Surrogate-model predictions

crystal & theory & remark & result \\
\hline
hexagonal SrPd5(10-10) grown on tetragonal TlInSe2(211) & ML-predicted r2SCAN+rVV10 & this method failed a lab check: work of separation & separation work 1.86 J/m2 \\
CuPd(110)–YAlO3(010) interface & ML-predicted r2SCAN+rVV10 & this method failed a lab check: a work of adhesion's change between two substrates & ideal work of separation (W_sep) 1.9 J/m2 \\
tetragonal Pt2Si(100) grown on cubic TaIr3(100) & ML-predicted r2SCAN+rVV10 & - & separation work 4.61 J/m2 \\
tetragonal FePd(101) grown on orthorhombic IrSi(011) & ML-predicted r2SCAN+rVV10 & - & separation work 3.15 J/m2 \\